Ba3Ti2MoO9 (C2/m) / ML-r2SCAN meta-GGA / predicted band gap 0.00 eV
barium bismuth tantalum oxide (Ba2BiTaO6) (No. 12), Ta-on-Bi antisite defect, in the growth environment that most promotes this defect / ML-r²SCAN with HSE06 band edges (remark: further charges may be stable) / formation energy with the Fermi level at midgap 0.26 eV
InCu2Te4 homobilayer / ML-r²SCAN+rVV10 (remark: this method failed a lab check) / ideal work of separation 0.393 J/m2
Rb3Sc3Po2Se4 (C2/m), Se migration by the interstitial mechanism, path: the easiest / ML-r²SCAN on a learned potential's paths / diffusion energy barrier 0.48 eV
As2S3 (C2/m), Cl on S's site, in the growth that favours it most / ML-r²SCAN+rVV10 with HSE06 band edges (remark: further charges may be stable) / formation energy with the Fermi level at midgap 0.55 eV
terbium nitride (Tb3N2) (No. 166), (0001)-oriented surface / ML-r²SCAN+rVV10 / surface formation energy 1.22 J/m2
amorphous Ga10Ge9Se58S23 / ML-r²SCAN+D3 (remark: a learned potential made the glass) / formation energy -0.15 eV per atom
Nb6Si2O11 (No. 12) / ML-r2SCAN meta-GGA / predicted band gap 0.06 eV
Ga4SnAs2Te (I-42m), (101) surface / ML-r²SCAN+rVV10 / IP 4.96 eV
barium aluminum tin oxide (Ba3Al2SnO8) (No. 216) / ML-r²SCAN0 / ε(0) 13.1
barium copper fluoride (BaCu2F8) (No. 5) / ML-r2SCAN meta-GGA / shear modulus G 14.3 GPa
Sr0.5Pb0.5SnO3/BaHf0.25Sn0.75O3 heterojunction on NdGaO3(001) / an ML model of a dielectric-dependent hybrid + spin-orbit coupling (remark: this method failed a lab check) / VBO (Sr0.5Pb0.5SnO3 relative to BaHf0.25Sn0.75O3) 1.21 eV